PuS2 [P21/c] by ML-r2SCAN → mean electron mass 4.9 electron masses
BiCaSe2F [P4/nmm] by ML-r2SCAN+rVV10 → mean electron mass 0.154 electron masses
ZnMg3BaSi3P10 [P1] by ML-r2SCAN → mean electron mass 0.56 electron masses
Ag3NaO2 [Fd-3m] by ML-r2SCAN → mean electron mass 0.81 electron masses
Sn2MgNa3K3Br12 [Cc] by ML-r2SCAN+rVV10 → mean electron mass 1.18 electron masses
Nb2Cs4O7 [P-3m1] by ML-r2SCAN+rVV10 → mean electron mass 0.65 electron masses
Al8Si7GeO28 [P-31m] by ML-r2SCAN+U → mean electron mass 0.52 electron masses
C13H18BrPO2 [P-1] by ML-r2SCAN+rVV10 → mean electron mass 7.2 electron masses
Ti2HfSr3O9 [P-3m1] by ML-r2SCAN → mean electron mass 0.81 electron masses
C14H12O10Rh2S2 [P1] by ML-r2SCAN+rVV10 → mean electron mass 11.0 electron masses
Ca14LuVO16 [Pmmm] by ML-r2SCAN+U → mean electron mass 0.83 electron masses
NbTaLi10O8 [C2/c] by ML-r2SCAN → mean electron mass 1.76 electron masses
C14H14CoO7 [C2/c] by ML-r2SCAN+rVV10 → mean electron mass 7.6 electron masses
NiAl2O7B2 [C2] by ML-r2SCAN → mean electron mass 24.2 electron masses
CaBaS2 [P6_3/mmc] by ML-r2SCAN+rVV10 → mean electron mass 0.50 electron masses
IrCa3Rb3K3Cl15 [P2_1/c] by ML-r2SCAN+rVV10 → mean electron mass 8.2 electron masses